Machine-learning estimates, not calculations

Q: What does ML-r2SCAN+rVV10 give for dysprosium (10-11)/tetragonal germanium dioxide (110) (remark: this method failed a lab check: work of separation)?
A: The work of separation (WoS) is 3.59 J/m^2.

Task: estimate the ML-r2SCAN+rVV10 result for hexagonal molybdenum ditelluride (0001)/beryllium selenide (111)A.
Answer: work of separation (WoS) 0.4 J/m^2